crystal	space group	system	functional	result
Be₆Si₅Pb₃O₁₉	#148	temperature: 300	ML-r2SCAN meta-GGA	isotopically pure average lattice thermal conductivity at 300 K (r2SCAN, BTE) 2.51 W/(m K)
Bi₂ZnO₄	#130	T/K = 300	ML-r2SCAN meta-GGA	phonon thermal conductivity of the isotopically pure crystal 2.61 W/(m K)
BPF	#156	T/K = 300	ML-r²SCAN+rVV10	phonon thermal conductivity of the isotopically pure crystal 35 W/(m K)
CaPb₄Se₅	#87	temperature: 300	ML-r²SCAN+rVV10	isotopically pure average lattice thermal conductivity at 300 K (r2SCAN, BTE) 1.45 W/(m K)
RbMg4As3	P4/mmm	at 300 K	ML-r2SCAN meta-GGA	phonon thermal conductivity of the isotopically pure crystal 2.46 W/(m K)
Ag6Zn3Ti3O4P4F4	I-4	temperature: 300	ML-r2SCAN meta-GGA	isotopically pure average lattice thermal conductivity at 300 K (r2SCAN, BTE) 1.06 W/(m K)
LiPSe₂	#9	T/K = 300	ML-r2SCAN meta-GGA	phonon thermal conductivity of the isotopically pure crystal 1.50 W/(m K)
C₁₀H₆Ag₂N₁₀O₆	#6	T/K = 300	ML-r2SCAN meta-GGA	phonon thermal conductivity of the isotopically pure crystal 1.05 W/(m K)
HfZrPoS5	Pcca	-	ML-r²SCAN+rVV10	isotopically pure average lattice thermal conductivity at 300 K (r2SCAN, BTE) 4.2 W/(m K)
V₂(PO₄)₃	#2	T/K = 300	ML-r²SCAN+U	phonon thermal conductivity of the isotopically pure crystal 3.10 W/(m K)
CsTlZnSnTe₄	#15	-	ML-r2SCAN meta-GGA	isotopically pure average lattice thermal conductivity at 300 K (r2SCAN, BTE) 0.242 W/(m K)
Ti₂GeO₅	#29	T/K = 300	ML-r²SCAN+U	phonon thermal conductivity of the isotopically pure crystal 4.9 W/(m K)
AuAlTe2	P1	temperature: 300	ML-r²SCAN+rVV10	isotopically pure average lattice thermal conductivity at 300 K (r2SCAN, BTE) 1.07 W/(m K)
SrY4Lu6TiN12	Pm	-	ML-r2SCAN meta-GGA	isotopically pure average lattice thermal conductivity at 300 K (r2SCAN, BTE) 7.3 W/(m K)
Ru₂O₅	#12	T/K = 300	ML-r2SCAN meta-GGA	phonon thermal conductivity of the isotopically pure crystal 30.8 W/(m K)
SrCd₂CrN₄	#31	T/K = 300	ML-r2SCAN meta-GGA	phonon thermal conductivity of the isotopically pure crystal 4.0 W/(m K)